| crystal | space group | theory | colour CIELAB (L*) |
|---|---|---|---|
| TiVB₃ | Cmcm | ML-r2SCAN meta-GGA | 77.4 |
| Y₂MnC | P6₃/mmc | ML-r2SCAN meta-GGA | 71.3 |
| Sc2HfNbO | P4/mmm | ML-r2SCAN meta-GGA | 79.7 |
| Nb₆GeAs | Pm3̄ | ML-r2SCAN meta-GGA | 80.3 |
| TmPd₂Hf | Fm3̄m | ML-r2SCAN meta-GGA | 76.6 |
| TaV₂Pd₈ | C2/m | ML-r2SCAN meta-GGA | 81.4 |
| Ti₃Mo₂Au | P4/mmm | ML-r2SCAN meta-GGA | 80.1 |
| VTiCo₂ | Fm3̄m | ML-r2SCAN meta-GGA | 78.4 |